{"compound": "Cd (10-10)/1L ZrSe2 contact", "method": "ML-r²SCAN+rVV10 with HSE06 band edges", "remark": "this method failed a lab check", "Schottky barrier height for electrons [eV]": 0.23}
{"compound": "MoSi2 (110)/1L ZrSe2 contact", "method": "ML-r²SCAN+rVV10 with HSE06 band edges", "remark": "this method failed a lab check", "Schottky barrier height for electrons [eV]": 0.28}
{"compound": "monolayer MoSe2 on Mo(110)", "method": "ML-r²SCAN+rVV10 with HSE06 band edges", "remark": "this method failed a lab check", "Schottky barrier height for electrons [eV]": 0.76}
{"compound": "monolayer Bi2Te3 on VSe2", "method": "ML-r²SCAN+rVV10 with HSE06 band edges", "remark": "this method failed a lab check", "Schottky barrier height for electrons [eV]": 0.03}